Values estimated by a neural network for known or invented materials (not first-principles results):

* KCa3YZn3SeS7 (space group #160): ML-DFT-r2SCAN clamped-ion permittivity ε∞ computed with the r2SCAN functional 4.96